Surrogate-model predictions

We ran ML-r2SCAN+rVV10 on Mg(0001) on Ta-ended TaN(10−11) (tungsten carbide structure) (remark: this method has passed no lab check, and failed one on pairs that react) and found that its W_sep is 2.61 J/m².
When a cubic HoRh(110)/cubic MgSe2(110) junction is calculated with ML-r2SCAN+rVV10 (remark: this method failed a lab check: work of separation), the W_sep is 2.46 J/m².
We ran ML-r2SCAN+rVV10 on Pnma SrHfO3(010) on Pm-3m PbTiO3(110) and found that its W_sep is 1.6 J/m².
We ran ML-r2SCAN+rVV10 on a cubic Cs2TeCl6(110)/rhombohedral GeTe(11-20) junction and found that its W_sep is 0.23 J/m².